Estimates, from a fitted model

# ML-estimated energy gap [electron-volts]
CuIn0.71Al0.29Se2 1.33
Lu2Pr2Rb2O7 4.65
Ga2Hg0.3Mg0.7Se4 2.40
BaBe2N1.94C0.06 2.15
KMnTe2O6 3.05
Tl0.8In0.82Sn0.18Se2 1.74
Zn0.36S0.55Ga0.64P0.45 2.42
AgBi0.9Sb0.1S2 1.02
Zn2Ta0.95Nb0.05N3 2.58
ZnAl2Se0.3Te3.7 2.42
Pd2CdSe4 0.92
K0.9Rb0.1F 10.24
SrSbFe 0.32
Na2In12Te19 1.11
Tl2MgGe3S8 2.55
Sn0.9Bi0.1O2 3.78
V3P2O9 1.09
NbHf2RbCN6 2.45
Na0.1K0.9ZnPO4 [Pna2_1, #33] 6.05
CsSeF5 5.74
Ta2SrCs2O7 3.84
InMg2AgO4 3.01
Ni0.08Zn0.92O 3.27
ZnNa4P2 1.67
GaSb0.1P0.9 1.95
Ag2Ce(PO4)2 2.33
Pd2Ce2YMg4H16 1.43
In0.062Ga0.938Sb0.9As0.1 0.63
BaLa2Ni0.01Zn0.99O5 4.57
NbCuAgH2O5 2.48
NdNaO3 4.06
GaLaS2O 2.75